Chapter 3 focuses on the chromium germanide CrGe2, with an ML-estimated forbidden gap of 0.37 eV. The room-temperature ML-estimated bandgap of orthorhombic Tl0.05Cs0.95SmZnTe3 (Cmcm, #63) is 2.47 eV.